Surrogate-model predictions

With estimated HSE06, we obtain for the nearest-neighbour configuration of an interstitial Fe atom and a single Si atom replacing Hf in m-HfO2 (remark: shallow levels aren't counted) a thermodynamic charge transition level (0/-1) from the valence band of 4.77 eV.